Estimates, from a fitted model

Columns: ML-estimated a lattice parameter [Å]; ML-estimated volume per atom [Å³]
K0.13Sr0.87Fe2As2 (I4/mmm): 3.94 19.49
Y3Sn4Ge (I4/mcm): 7.0 24.9
NdNi4Al (P6/mmm): 5.20 14.55
K5NaSn2N4 (P4/ncc): 8.8 22.0
Pb0.94Ba0.06TiO3 (P4mm): 3.82 12.95
PbAg2SiO4 (P6_3cm): 7.7 14.78
Ca3ScB3O9 (P6_3cm): 10.6 11.44
YGa0.95Al1.05 (P6/mmm): 4.24 21.1
Sm2FeO4 (I-43d): 8.3 13.57
Li2Sn(AsSe3)2 (P-3): 6.4 24.1
CaCd0.6Zn0.4Sn (P-62m): 7.5 25.3
CaMgGaH4 (P213): 7.1 12.33